1. Mg(0001)/PtSn(10-11) junction, fit 3: ML-r²SCAN+rVV10 (remark: this method failed a lab check) work of separation 2.4 J/m²
2. a-Y0.8Sm0.2O1.5 on top of Si: ML-r²SCAN with hybrid band edges (remark: a learned potential made the glass; this method failed a lab check; 4f levels left out) electron barrier 1.6 eV